Estimates, from a fitted model

Columns: ML-estimated elastic constant C44 [GPa]; ML-estimated highest optical phonon frequency [cm⁻¹]; ML-estimated enthalpy of formation [eV/at.]
Sc0.05Mn0.95 | 90 343 -0.08
Ru2O3 (diruthenium trioxide) | 110 653 -1.00
Se0.16B0.64Co6.32Tc0.88 | 120 437 -0.04
Ti3O2 | 100 525 -2.28
DyTaCu4 | 48 245 -0.13
GeTa | 80 289 -0.33
Mn3Al2(GeO4)3 | 90 877 -2.44
Si2Se | 22 532 -0.30